A fitted model's guesses for materials that may not exist (not calculations):

* a-Pt0.6Er0.4O1.8 on top of ML WSe2: ML-r²SCAN with hybrid band edges (remark: a learned potential made the glass; this method failed a lab check; 4f levels left out) conduction band offset (barrier for electrons) 0.67 eV
* Ga2Be3Sr3K3P7 in No. 62: ML-DFT-HSE06 high-frequency relative permittivity 6.69
* telluropalladinite (Pd9Te4), (0 1 0) face: ML-DFT-r2SCAN workfunction 4.75 eV
* RbLaCr2O8 in P-3m1: ML-DFT-r2SCAN εs 8.3
* melt-quenched amorphous Ga40.4Mg4.5O35.3N19.8: ML-DFT-HSE06 (remark: a learned potential made the glass) predicted Eg including tail states 3.13 eV
* Pd3Pb2Ba in No. 65: ML-DFT-r2SCAN K0 69 GPa
* ZrHf7O16 in No. 1, substitutional nitrogen impurity at the oxygen site (N_O), at the allowed chemical potentials that minimize its formation energy: ML-r²SCAN with HSE06 band edges (remark: further charges may be stable) defect formation energy E^f for a mid-gap Fermi level 0.97 eV
* VTe7Mo3Ir2 in No. 62: ML-r²SCAN+rVV10 plasma frequency ωp 1.15 eV
* TiGeO4 in No. 65, oxygen vacancy (V_O): ML-DD-RSH-CAM (remark: further charges may be stable) (-1/0) CTL above the VBM 3.71 eV
* K2CaV4O12 in C2: ML-DFT-r2SCAN (remark: without LO-TO splitting) maximum zone-center phonon frequency (no LO-TO splitting) 993 cm-1
* melt-quenched amorphous Ta18.9Ti9.6P1.5O70.1: ML-r²SCAN with HSE06's shift (remark: a learned potential made the glass; this method failed a lab check) predicted Tauc gap 4.35 eV
* La0.5Bi0.5Al0.75Sc0.25O3/LaScO3 heterojunction grown on NdScO3(001): an ML model of a dielectric-dependent hybrid with spin–orbit coupling (remark: this method failed a lab check) conduction-band edge of the second layer above that of the first layer 1.75 eV
* ScSi/InGaP2(001) stack: ML-DFT-r2SCAN interface energy -0.43 J m-2
* TaRu/GaN(10-10) stack: ML-r²SCAN with HSE06 band edges (remark: this method failed a lab check) Schottky barrier height for electrons 0.70 eV
* AuI (2L): ML-r²SCAN+rVV10 (remark: this method failed a lab check) work of separation 0.262 J m-2
* Ga9CuSc2 in No. 123: ML-DFT-r2SCAN plasma frequency ωp 5.49 eV
* amorphous Zr68Ta22Ba6Sc4 oxide: ML-DFT-r2SCAN (remark: a learned potential made the glass) static dielectric constant ε0 21.8
* ytterbium(II) borohydride in No. 70: ML-DFT-r2SCAN shear modulus of elasticity 12.4 GPa
* RbTeC2N3 in P-4: ML-DFT-HSE06 predicted band-gap energy 3.23 eV
* Tl12TiO16Se4 in No. 217: ML-DFT-r2SCAN predicted band-gap energy 1.81 eV
* BiCu2BeBaSb2Te in No. 156, one copper and one antimony atom with their lattice sites swapped, charge: 0: ML-DFT-r2SCAN antisite pair formation energy (nearby sites) 1.63 eV
* AgCuNp4Cs2S8 in No. 4: ML-DFT-r2SCAN effective mass of holes 3.4 mₑ
* monolayer WSi2N4 on TiS2: ML-r²SCAN+rVV10 Wad (unrelaxed) 0.30 J m-2
* lithium iron(III) diphosphate (1 0 -1) in No. 14, from the bulk band edges: ML-r²SCAN+U ionization potential 8.06 eV